ML-r²SCAN+rVV10 predicts that C2/m NbSb2(10-1) on I4/mcm KInTe2(211) (remark: this method failed a lab check) has a work per unit area to separate the interface into two free surfaces of 0.38 J/m2. ML-r²SCAN+rVV10 predicts that KPrO2(10-14) covered by Ca4Bi2O(001) (remark: this method failed a lab check) has a work per unit area to separate the interface into two free surfaces of 0.71 J/m2. ML-r²SCAN+rVV10 gives magnesium oxide (100) covered by 4H silicon carbide (0001)A (remark: this method failed a lab check) a work per unit area to separate the interface into two free surfaces of 1.89 J/m2. ML-r²SCAN+rVV10 predicts that erbium oxyselenide (01-11) covered by barium hexafluorostannate (10-10) (remark: this method failed a lab check) has a work per unit area to separate the interface into two free surfaces of 0.65 J/m2. ML-r²SCAN+rVV10 gives AgScO2(01-12) covered by PtIn2(111) (remark: this method failed a lab check) a work per unit area to separate the interface into two free surfaces of 0.89 J/m2. ML-r²SCAN+rVV10 gives Fm-3m BaTe(100) on Pnma LaAsTe(101) (remark: this method failed a lab check) a work per unit area to separate the interface into two free surfaces of 0.53 J/m2. ML-r²SCAN+rVV10 predicts that Mg3NF3(100) covered by aluminum arsenide (100) (remark: this method failed a lab check) has a work per unit area to separate the interface into two free surfaces of 1.18 J/m2. ML-r²SCAN+rVV10 gives silver iodide (110) covered by lanthanum niobate (22-1) (remark: this method failed a lab check) a work per unit area to separate the interface into two free surfaces of 0.51 J/m2. ML-r²SCAN+rVV10 gives magnesium chloride (0001) covered by trinickel diselenide (10-11) (remark: this method failed a lab check) a work per unit area to separate the interface into two free surfaces of 0.24 J/m2. ML-r²SCAN+rVV10 gives zinc fluoride (101) covered by TiP2S6(100), lattice match 3 (remark: this method failed a lab check) a work per unit area to separate the interface into two free surfaces of 0.39 J/m2. ML-r²SCAN+rVV10 predicts that calcium titanate (001) covered by chromium aluminum carbide (0001) (remark: this method failed a lab check) has a work per unit area to separate the interface into two free surfaces of 2.21 J/m2. ML-r²SCAN+rVV10 gives BaCu2O2(001) covered by beryllium aluminate (010) (remark: this method failed a lab check) a work per unit area to separate the interface into two free surfaces of 1.52 J/m2. ML-r²SCAN+rVV10 gives potassium hydride (100) covered by tantalum phosphide (001) (remark: this method failed a lab check) a work per unit area to separate the interface into two free surfaces of 1.23 J/m2. ML-r²SCAN+rVV10 predicts that CaCd2Sb2(0001) covered by AlB2-type yttrium disilicide (11-20) (remark: this method failed a lab check) has a work per unit area to separate the interface into two free surfaces of 0.84 J/m2. ML-r²SCAN+rVV10 predicts that Fd-3m PrPt2(111) on P31c Si3N4(10-10) (remark: this method failed a lab check) has a work per unit area to separate the interface into two free surfaces of 3.26 J/m2. ML-r²SCAN+rVV10 gives copper aluminum disulfide (110) covered by calcium fluoride (110), lattice match 2 (remark: this method failed a lab check) a work per unit area to separate the interface into two free surfaces of 1.04 J/m2.